Surrogate-model predictions

According to estimated r2SCAN+rVV10, a film of FePt(100) on La2Hf2O7(110) (remark: this method failed a lab check: work of separation) has a work of separation of 1.11 J/m².

According to estimated r2SCAN+rVV10, a film of GaAs(100) on BeTe(100) has a work of separation of 1.54 J/m².

According to estimated r2SCAN+rVV10, Im-3m Na(100) on Fm-3m SrO(100) (remark: this method failed a lab check: work of separation) has a work of separation of 0.37 J/m².

At the estimated r2SCAN+rVV10 level, a film of Ru(0001) on AgScO2(11-20) (remark: this method failed a lab check: work of separation) shows a work of separation of 1.68 J/m².

According to estimated r2SCAN+rVV10, Imma BaAg2(011) on P4/nmm LaCuOSe(101) (remark: this method failed a lab check: work of separation) has a work of separation of 0.84 J/m².

According to estimated r2SCAN+rVV10, Cu3Au(111) on CeO2(111) (fluorite structure) (remark: this method failed a lab check: a work of adhesion's change between two substrates) has a work of separation of 1.05 J/m².

According to estimated r2SCAN+rVV10, a film of ZnAl2Se4(001) on perovskite CaSnO3(010) has a work of separation of 1.64 J/m².

According to estimated r2SCAN+rVV10, a film of CsH(110) on CuBr(110) has a work of separation of 0.36 J/m².